compound  symmetry  functional  electron DOS effective mass [m_e]
FrRb2Au3Sn2  R-3m, no. 166  ML-r2SCAN+rVV10  0.6
FrMgInCl6  P312, no. 149  ML-r2SCAN+rVV10  0.6